These notes report only estimates from a machine-learned model of what the named methods would give, not calculations or measurements. Some random noise has been added.

For the interface between Cu(111) and ZrC(001) (rock salt type) containing Cr at 1/2 monolayer coverage (remark: this method has passed no lab check, and failed one on pairs that react), we find the ML-predicted r2SCAN+rVV10 separation energy per unit area (after relaxation, impurity kept on the side that minimizes the energy) to be about 3.2 J/m^2.
System: the Ag(001)/Ti-terminated Ti₅Si₃(0001) (Mn5Si3 type) interface with 6.3 atoms of Al per square nanometre (remark: this method has passed no lab check, and failed one on pairs that react); functional: ML-predicted r2SCAN+rVV10; work of separation (relaxed, with the impurity staying on whichever surface gives the lower energy): about 2.4 J/m^2.
At the ML-predicted r2SCAN meta-GGA level, the relaxed work of separation (impurity left on the energetically preferred surface) for V₂C(110) (ζ-Fe2N type) coated with CuAu(101), with 1.2e15 B atoms per square centimetre at the boundary (remark: not checked against measurements) is 2.2 J/m^2.
In ML-predicted r2SCAN+rVV10, the work of separation (relaxed separated slabs minus the joined interface, per unit area, with the impurity on its preferred side) associated with W-terminated WC(0001) (tungsten carbide type) covered first with H at an areal density of 8.9 nm^-2 and then with RuAl(110) (remark: this method has passed no lab check, and failed one on pairs that react) is about 3.5 J/m^2.
The ML-predicted r2SCAN+rVV10 data give the relaxed work of adhesion for Co(0001) bonded to TiO2-terminated SrTiO₃(001) (cubic perovskite type) with B at a coverage of 2/3 ML in between (remark: this method failed a lab check: a work of adhesion's change between two substrates) as 2.32 J/m^2.
In the ML-predicted r2SCAN meta-GGA description of the Ba(110)/ThO₂(111) (fluorite type) boundary decorated with 5.8e14 atoms/cm² of F (remark: not checked against measurements), the impurity-modified work of separation is about 0.7 J/m^2.
This section concerns a layer of Au(111) on a substrate of Mo-terminated MoB₂(0001) (rhombohedral MoB₂ type) with a sheet density of 9.1e14 Al atoms per cm² sandwiched between them (remark: not checked against measurements), whose relaxed separation work in ML-predicted r2SCAN meta-GGA is about 3.4 J/m^2.
The ML-predicted r2SCAN meta-GGA prediction for the work of separation of NiAl(110)/TaN(110) (rock salt structure) with Cl at an areal density of 3.7 nm^-2 between film and substrate (remark: not checked against measurements) is 0.2 J/m^2.
The predicted relaxed work of adhesion for a film of Ag(001) on IrO₂(100) (rutile type) with C at 4.7 atoms per nm² at the interface (remark: this method has passed no lab check, and failed one on pairs that react), using ML-predicted r2SCAN+rVV10, is 0.4 J/m^2.
